Surrogate-model predictions

Imm2 Cu2SnTe3(121) on P42/mnm TaO2(100) | ML-estimated r2SCAN+rVV10 | W_sep 0.8 J/m²
WC-type MoP (10-11) grown on trigonal SrMg2Sb2 (0001) | ML-estimated r2SCAN+rVV10 (remark: this method failed a lab check: work of separation) | W_sep 1.9 J/m²
CoAl (110)/W2C (101) (ζ-Fe2N structure) interface | ML-estimated r2SCAN+rVV10 (remark: this method has passed no lab check, and failed one on pairs that react) | W_sep 3.7 J/m²
P63/mmc MnAs(10-10) on I-42d ZnSiAs2(100) | ML-estimated r2SCAN+rVV10 (remark: this method failed a lab check: work of separation) | W_sep 1.1 J/m²
tetragonal Ta5Si3 (110) grown on tetragonal Ag2BaGeS4 (100) | ML-estimated r2SCAN+rVV10 (remark: this method failed a lab check: work of separation) | W_sep 2.4 J/m²
WC-type MoP (0001) grown on AuCu3-type TmIn3 (100) | ML-estimated r2SCAN+rVV10 | W_sep 3.4 J/m²
orthorhombic VB (111) grown on cubic Yb (111) | ML-estimated r2SCAN+rVV10 | W_sep 2.6 J/m²
tetragonal Ti5Si4 (101) grown on tetragonal Ta4N5 (001) | ML-estimated r2SCAN+rVV10 | W_sep 2.7 J/m²
Cmcm BaPd(010) on Fm-3m NbN(100) | ML-estimated r2SCAN+rVV10 | W_sep 0.9 J/m²
cubic Sc3InN (100) grown on orthorhombic ScGe (111) | ML-estimated r2SCAN+rVV10 | W_sep 2.4 J/m²
cubic ScPt3 (100) grown on tetragonal AlInAs2 (100) [zincblende (110)] | ML-estimated r2SCAN+rVV10 (remark: this method failed a lab check: work of separation) | W_sep 2.8 J/m²
cubic YB6 (111) grown on orthorhombic MgGeN2 (010) | ML-estimated r2SCAN+rVV10 (remark: this method failed a lab check: work of separation) | W_sep 2.1 J/m²
hexagonal Ru (10-11) grown on orthorhombic Ca2SnO4 (101) | ML-estimated r2SCAN+rVV10 (remark: this method failed a lab check: work of separation) | W_sep 1.5 J/m²
tetragonal Nb21S8 (110) grown on hexagonal Hf3Al3C5 (0001) | ML-estimated r2SCAN+rVV10 | W_sep 3.5 J/m²
hexagonal Hf (0001) grown on rhombohedral CdCl2 (0001) | ML-estimated r2SCAN+rVV10 (remark: this method failed a lab check: work of separation) | W_sep 1.8 J/m²
cubic Laves phase YNi2 (111) grown on cubic AlSb (111)B | ML-estimated r2SCAN+rVV10 (remark: this method failed a lab check: work of separation) | W_sep 3.1 J/m²
Fd-3m LuIr2(110) on Pm-3m VTc(111) | ML-estimated r2SCAN+rVV10 | W_sep 5.4 J/m²
Pm-3m TlBr(110) on F-43m ThNiSn(110) | ML-estimated r2SCAN+rVV10 | W_sep 1.3 J/m²
cubic InSb (100) grown on cubic CaSe (100) | ML-estimated r2SCAN+rVV10 | W_sep 0.4 J/m²
tetragonal CoGa3 (100) grown on orthorhombic In4Te3 (010) | ML-estimated r2SCAN+rVV10 (remark: this method failed a lab check: work of separation) | W_sep 0.7 J/m²
Fm-3m CoO(100) on I-42d MgGeP2(001) | ML-estimated r2SCAN+rVV10 | W_sep 0.7 J/m²
Hf (0001)/Ni2Si (101) (Co2Si structure) interface | ML-estimated r2SCAN+rVV10 (remark: this method has passed no lab check, and failed one on pairs that react) | W_sep 4.5 J/m²
cubic RbCl (110) grown on cubic CeO2 (111) | ML-estimated r2SCAN+rVV10 | W_sep 0.3 J/m²
cubic YH2 (111) grown on rhombohedral Bi4Se3 (0001) | ML-estimated r2SCAN+rVV10 | W_sep 1.4 J/m²